According to ML-r2SCAN with HSE06 band edges, O-site S in alpha-pentalithium aluminate (defect formation energy minimized over growth conditions) (remark: further charges may be stable) has a formation energy with Fermi level in mid gap of 1.41 eV.
According to an ML model of a dielectric-dependent hybrid + spin-orbit coupling, the interface of Ba₀.₅Pb₀.₅Hf₀.₅Ti₀.₅O₃ with PbSnO₃, pseudomorphic on PrScO₃(001) (remark: this method failed a lab check) has a hole barrier from the first layer into the second of 0.06 eV.
At the ML-r²SCAN level, the hafnium oxide (101) surface (space group P4₁2₁2) (from the bulk band edges) shows an ionization energy of 7.50 eV.
At the ML-r²SCAN level, TiSnO₄ (space group I-4m2) shows a mean electron mass of 1.02 m_e.
At the ML-r2SCAN+rVV10 level, P-3m1 SrMg2As2(10-11) on Cmcm SnSe(111) (remark: this method failed a lab check) shows a work of separation of 0.66 J/m².
At the ML-r²SCAN level, the magnesium tetraphosphide (01-13) surface (space group P3₁) shows an ionization energy of 4.83 eV.
According to ML-HSE06, the platinum dioxide (111) surface (space group Pa-3) (from the bulk band edges) has an ionization energy of 7.99 eV.
According to ML-r2SCAN+rVV10, the ordered PtGa₀.₅Al₀.₅ (10-1) surface (space group P2₁) has a work function of 4.81 eV.
At the ML-r2SCAN+U level, SrCo₂O₄ (space group Pmmn) shows a mean electron mass of 1.39 m_e.
At the ML-r²SCAN level, amorphous MgSiTiOxNy (Mg:Si:Ti = 50:43:7, O:N = 90:10) (remark: a learned potential made the glass) shows a formation energy of -2.75 eV/atom.
At the ML-r²SCAN level, Co₂Te₂AuSe₂ (space group Fd-3m) shows a plasma frequency of 2.39 eV.
At the ML-r2SCAN+rVV10 level, Cs₄CeLa₃S₈ (space group R-3m) shows a mean electron mass of 0.76 m_e.